Surrogate-model predictions

I4/m Ti5Se4(110) on Pm-3m SrTl(110) / ML-r2SCAN+rVV10 / work of separation W_sep: 1.06 J m⁻²
Fm-3m HgPo(110) grown on R-3 ZnSnF6(01-12) / ML-r2SCAN+rVV10 (remark: this method failed a lab check: work of separation) / work of separation W_sep: 0.38 J m⁻²
P-3m1 CaMg2Bi2(0001) grown on Pnma BaCu2S2(001) / ML-r2SCAN+rVV10 / work of separation W_sep: 1.29 J m⁻²
Im-3m Nb(110) grown on Fm-3m SrCl2(110) / ML-r2SCAN+rVV10 (remark: this method failed a lab check: work of separation) / work of separation W_sep: 0.72 J m⁻²
R-3c Ni3C(01-12) on Cmcm ScGe(001) / ML-r2SCAN+rVV10 / work of separation W_sep: 3.34 J m⁻²
P6_3/mmc Ti2AlN(0001) grown on Fm-3m BaF2(110) / ML-r2SCAN+rVV10 (remark: this method failed a lab check: work of separation) / work of separation W_sep: 0.75 J m⁻²
Pm-3m BaZrO3(100) grown on I-4 Cu2ZnGeTe4(001) / ML-r2SCAN+rVV10 / work of separation W_sep: 1.11 J m⁻²
Im-3m W(110) grown on I4/mmm Rb2HgO2(101) / ML-r2SCAN+rVV10 (remark: this method failed a lab check: work of separation) / work of separation W_sep: 0.27 J m⁻²
P-62m Pt2Ge(10-10) on R-3m GeSb2Te4(0001) / ML-r2SCAN+rVV10 (remark: this method failed a lab check: work of separation) / work of separation W_sep: 1.07 J m⁻²
Pm-3m SrMg(110) grown on P4_2/mnm MnO2(110) / ML-r2SCAN+rVV10 (remark: this method failed a lab check: work of separation) / work of separation W_sep: 3.11 J m⁻²
P2_13 PdGa(110) grown on P3_121 GeO2(10-11) / ML-r2SCAN+rVV10 (remark: this method failed a lab check: work of separation) / work of separation W_sep: 1.75 J m⁻²
Pm-3m Fe4N(100) grown on Pa-3 RuSe2(100) / ML-r2SCAN+rVV10 (remark: this method failed a lab check: work of separation) / work of separation W_sep: 2.91 J m⁻²
Fm-3m Cu(100) on Fd-3m LaRh2(100) / ML-r2SCAN+rVV10 / work of separation W_sep: 2.85 J m⁻²
R32 Ni3Se2(10-11) on Pnnm CuSe2(101) / ML-r2SCAN+rVV10 / work of separation W_sep: 0.7 J m⁻²
P63/mmc CrSb(10-10) on Fd-3m HfW2(100) / ML-r2SCAN+rVV10 / work of separation W_sep: 3.68 J m⁻²
Fm-3m Mg2Sn(111) grown on Fddd RuAl2(001) / ML-r2SCAN+rVV10 / work of separation W_sep: 1.56 J m⁻²
Pm-3m TlCl(100) on F-43m LiAlSi(100) / ML-r2SCAN+rVV10 / work of separation W_sep: 0.74 J m⁻²
Pnnm Pd2B(101) grown on Pnma LaBO3(100) / ML-r2SCAN+rVV10 (remark: this method failed a lab check: work of separation) / work of separation W_sep: 0.84 J m⁻²
R-3 Pd20Te7(11-20) grown on Pnma FeB(001) / ML-r2SCAN+rVV10 / work of separation W_sep: 2.55 J m⁻²
Ni2B(112)/Ag(001) interface / ML-r2SCAN+rVV10 (remark: this method has passed no lab check, and failed one on pairs that react) / work of separation W_sep: 2.58 J m⁻²
I4/mmm ZrAl3(001) grown on I4/mmm Ba2HfS4(001) / ML-r2SCAN+rVV10 (remark: this method failed a lab check: work of separation) / work of separation W_sep: 0.74 J m⁻²
Fm-3m TiN(100) grown on Fm-3m LiH(100) / ML-r2SCAN+rVV10 (remark: this method failed a lab check: work of separation) / work of separation W_sep: 0.47 J m⁻²
F-43m AlAs(110) grown on Immm LiC(101) / ML-r2SCAN+rVV10 / work of separation W_sep: 0.33 J m⁻²
R-3m PdCoO2(0001) on Pnma LaGaO3(110) / ML-r2SCAN+rVV10 (remark: this method failed a lab check: work of separation) / work of separation W_sep: 1.92 J m⁻²